Estimated by a model fitted to DFT

1. Fd-3m LiGa(110) on P21/m Nb2Se3(10-1): surrogate r2SCAN+rVV10 interfacial work of separation 0.8 J/m2
2. TaN(10-10) (P-62m) with an orthorhombic PtGe2(010) overlayer: surrogate r2SCAN+rVV10 interfacial work of separation 2.7 J/m2
3. P6/mmm FeSn(10-10) on I41/a BaAu2O4(110): surrogate r2SCAN+rVV10 (remark: this method failed a lab check: work of separation) interfacial work of separation 2.6 J/m2
4. In(101) on K-ended KMgF3(001) (cubic perovskite structure): surrogate r2SCAN+rVV10 (remark: this method failed a lab check: a work of adhesion's change between two substrates) interfacial work of separation 0.3 J/m2